Estimates, from a fitted model

For each compound: ML-estimated T_m [K]; ML-estimated volume per atom [Å³ per atom]; ML-estimated Young modulus [GPa]; ML-estimated bulk modulus [gigapascals]; ML-estimated θ_D [K]
zinc germanide Zn$_{2}$Ge = 790, 17.98, 91, 71, 321
K$_{5}$MgGe$_{5}$I$_{3}$O$_{21}$ = 1000, 15.85, 60, 43.6, 320
sodium calcium rhenium nitride NaCa$_{2}$ReN$_{4}$ = 1600, 15.07, 98, 76, 379
Ba23H12Se4NO6F3 = 1300, 25.6, 47.2, 36.2, 202
manganese arsenide Mn$_{3}$As$_{7}$ = 1100, 17.47, 129, 71, 345
Ga5O3 = 1000, 14.61, 106, 76, 361
rubidium calcium bromide RbCa$_{2}$Br$_{5}$ = 920, 36.2, 18.1, 15.2, 150
LuLa3 = 1300, 35.0, 43.0, 31.5, 146
Rb3TbCl6 (rubidium terbium chloride) = 1100, 34.9, 19.8, 16.1, 163
TmGe2Ir = 1800, 18.25, 132, 137, 244
Hf-Mg compound HfMg$_{2}$ = 1300, 22.1, 93, 64, 283
Ga9H16C2N = 460, 12.12, 31.2, 21.2, 285
Ti-Al-In compound TiAl$_{2}$In = 1500, 17.42, 176, 92, 477
zirconium cadmium selenide ZrCdSe$_{3}$ = 1300, 25.1, 54, 49.2, 206
NaZn2 = 700, 19.29, 45.2, 37.2, 258
Pt0.8Rh0.2 = 1800, 14.79, 200, 265, 258